crystal & method & remark & density [g/cm³] \\
\hline
amorphous La$_{0.42}$Sc$_{0.2}$Al$_{0.19}$Y$_{0.19}$O$_x$ & ML-r²SCAN+rVV10 & a learned potential made the glass & 5.18 \\
amorphous In$_{0.8}$Mg$_{0.2}$O$_x$ & ML-r²SCAN+rVV10 & a learned potential made the glass & 6.34 \\
amorphous Se$_{0.49}$Ge$_{0.35}$Te$_{0.11}$Mn$_{0.05}$ & ML-r²SCAN+rVV10 & a learned potential made the glass & 4.60 \\
amorphous O$_{0.79}$P$_{0.21}$ & ML-r²SCAN & a learned potential made the glass & 2.95 \\
amorphous Co78Si15Ta7 & ML-r²SCAN & a learned potential made the glass & 9.19 \\
amorphous Co71B12Mo17 & ML-r²SCAN & a learned potential made the glass & 8.96 \\
amorphous Mo57Ni27La16 & ML-r²SCAN & a learned potential made the glass & 8.81 \\
amorphous Sb35S42Se23 & ML-r²SCAN+rVV10 & a learned potential made the glass & 4.38 \\
amorphous Sr$_{0.52}$Al$_{0.37}$K$_{0.06}$P$_{0.05}$O$_{1.23}$ & ML-r²SCAN+rVV10 & a learned potential made the glass & 3.81 \\
amorphous Nb$_{0.39}$Si$_{0.29}$Zr$_{0.26}$Bi$_{0.06}$O$_{2.17}$ & ML-r²SCAN+rVV10 & a learned potential made the glass & 4.26 \\
amorphous Ga82Zn18 oxide & ML-r²SCAN+rVV10 & a learned potential made the glass & 5.24 \\
Mo$_{0.58}$Ca$_{0.28}$P$_{0.14}$ glass & ML-r²SCAN & a learned potential made the glass & 5.57 \\
amorphous Ta$_{0.79}$Y$_{0.21}$O$_x$ & ML-r²SCAN+rVV10 & a learned potential made the glass & 7.32 \\
amorphous C54Si35Ti11 oxide & ML-r²SCAN+rVV10 & a learned potential made the glass & 2.62 \\
amorphous Ta64Zr31Si5 oxide & ML-r²SCAN+rVV10 & a learned potential made the glass & 6.80 \\
amorphous Si$_{0.94}$Sn$_{0.03}$Al$_{0.03}$O$_x$ & ML-r²SCAN+rVV10 & a learned potential made the glass & 2.35 \\
amorphous P75In25 oxide & ML-r²SCAN+rVV10 & a learned potential made the glass & 3.34 \\
amorphous Sn$_{0.59}$Zn$_{0.21}$Ge$_{0.12}$In$_{0.08}$O$_{1.75}$ & ML-r²SCAN+rVV10 & a learned potential made the glass & 6.23 \\
amorphous Sn44Al35Zn21 oxide & ML-r²SCAN+rVV10 & a learned potential made the glass & 5.42 \\
amorphous Si75Ta16B9 oxide & ML-r²SCAN+rVV10 & a learned potential made the glass & 3.07 \\
amorphous Ca$_{0.34}$Na$_{0.34}$B$_{0.32}$O$_{0.99}$ & ML-r²SCAN+rVV10 & a learned potential made the glass & 2.71 \\
amorphous La$_{0.45}$Zr$_{0.3}$Al$_{0.25}$O$_{1.65}$ & ML-r²SCAN+rVV10 & a learned potential made the glass & 5.41 \\
amorphous Hf$_{0.74}$Ba$_{0.15}$Al$_{0.11}$O$_{1.79}$ & ML-r²SCAN+rVV10 & a learned potential made the glass & 8.08 \\
amorphous Hf50Sr30Nb20 oxide & ML-r²SCAN+rVV10 & a learned potential made the glass & 6.79 \\
amorphous Ge23Sb9Se68 & ML-r²SCAN+rVV10 & a learned potential made the glass & 4.36 \\
amorphous Ge27In15Se58 & ML-r²SCAN+rVV10 & a learned potential made the glass & 4.94 \\
amorphous Ti$_{0.7}$Bi$_{0.22}$W$_{0.08}$O$_{1.97}$ & ML-r²SCAN+rVV10 & a learned potential made the glass & 5.55 \\
amorphous silicon calcium oxynitride (Si$_{0.54}$Ca$_{0.46}$O$_{1.278}$N$_{0.174}$) & ML-r²SCAN+rVV10 & a learned potential made the glass & 2.82 \\
amorphous Si$_{0.44}$K$_{0.37}$Na$_{0.19}$O$_{1.16}$ & ML-r²SCAN+rVV10 & a learned potential made the glass & 2.42 \\
amorphous Hf$_{0.61}$Ti$_{0.24}$W$_{0.15}$O$_{2.15}$ & ML-r²SCAN+rVV10 & a learned potential made the glass & 7.60 \\
Fe$_{0.61}$P$_{0.23}$B$_{0.12}$Zr$_{0.04}$ glass & ML-r²SCAN & a learned potential made the glass & 6.67 \\
amorphous boron magnesium silicon oxynitride (B$_{0.58}$Mg$_{0.22}$Si$_{0.2}$O$_{0.54}$N$_{0.634}$) & ML-r²SCAN+rVV10 & a learned potential made the glass & 2.39 \\